A fitted model's guesses for materials that may not exist (not calculations).

[ML-r2SCAN+rVV10 and r2SCAN] ZnInLaSe4 in I-4: largest effective transverse piezoelectric coefficient of a clamped film = 0.5 C/m²
[ML-DFT-r2SCAN] molybdenum dinitride in P-6m2, hexagonal: largest effective transverse piezoelectric coefficient of a clamped film = 1.2 C/m²
[ML-r2SCAN+rVV10 and r2SCAN] Th6In32AsP39 in I-4m2, tetragonal: largest effective transverse piezoelectric coefficient of a clamped film = 0.08 C/m²
[ML-DFT-r2SCAN] CaGa2GeS6 in P1, triclinic: largest effective transverse piezoelectric coefficient of a clamped film = 0.6 C/m²
[ML-r2SCAN+rVV10 and r2SCAN] HgZnSe2 in Pmc21: largest effective transverse piezoelectric coefficient of a clamped film = 0.4 C/m²
[ML-r2SCAN+rVV10 and r2SCAN] Ba2Sr2BiSbO in I4mm, tetragonal: largest effective transverse piezoelectric coefficient of a clamped film = 0.29 C/m²
[ML-r2SCAN+U and HSE06] PbFe3(PO4)(SeO4)(OH)6 in R3m, rhombohedral: largest effective transverse piezoelectric coefficient of a clamped film = 0.30 C/m²
[ML-r2SCAN+U and HSE06] Mn3MoO8 in P1, triclinic: largest effective transverse piezoelectric coefficient of a clamped film = 0.8 C/m²
[ML-DFT-r2SCAN] BiTiSbO6 in P312: largest effective transverse piezoelectric coefficient of a clamped film = 0.9 C/m²
[ML-DFT-r2SCAN] Ca2CdAs2 in Cmc21, orthorhombic: largest effective transverse piezoelectric coefficient of a clamped film = 0.9 C/m²
[ML-DFT-r2SCAN] SrGeO2 in Pm, monoclinic: largest effective transverse piezoelectric coefficient of a clamped film = 0.8 C/m²
[ML-DFT-r2SCAN] Lu5Y11O24 in P1, triclinic: largest effective transverse piezoelectric coefficient of a clamped film = 0.028 C/m²